According to ML-DFT-r2SCAN, GaNi₄Ag₁₂Ge (P6₃/mmc) has an E_form of 0.1 eV per atom.